Within ML-DFT-r2SCAN, FeLiAs$_4$ (P2$_1$/c) is found to have a shear modulus G of 57 GPa. Within ML-DFT-r2SCAN, Li$_4$Y$_2$Mg$_3$H$_3$C$_2$N$_9$ (P2$_1$2$_1$2$_1$) is found to have a shear modulus G of 43.0 GPa. Within ML-r2SCAN+rVV10, Pb$_2$UTeO$_8$ (P2$_1$/c) is found to have a shear modulus G of 42.1 GPa. Ca$_2$FeTcO$_6$ (R$\bar{3}$) was studied in ML-r2SCAN+U, where its shear modulus G equals 74 GPa. Within ML-DFT-r2SCAN, BaMo$_3$S$_3$ (P6$_3$/m) is found to have a shear modulus G of 37.7 GPa. Li5Cu2Fe5O12 (C2) was studied in ML-r2SCAN+U, where its shear modulus G equals 78 GPa. Within ML-DFT-PBEsol, AgGaTi$_2$O$_6$ (Cm) is found to have a shear modulus G of 37.9 GPa. Ba$_2$ScPt$_4$W$_3$ (P$\bar{4}$m2) was studied in ML-DFT-r2SCAN, where its shear modulus G equals 37.9 GPa. Cr$_2$In$_2$Co$_3$Ni (Fmmm) was studied in ML-DFT-r2SCAN, where its shear modulus G equals 66 GPa. RbScO$_2$ (Pm$\bar{3}$m) was studied in ML-DFT-r2SCAN, where its shear modulus G equals 63 GPa. Within ML-DFT-r2SCAN, LaPt$_2$Zn$_5$ (Immm) is found to have a shear modulus G of 24.6 GPa. Within ML-r2SCAN+D4, La$_8$Dy$_4$Se$_2$S$_3$Br$_{11}$ (P4mm) is found to have a shear modulus G of 22.2 GPa.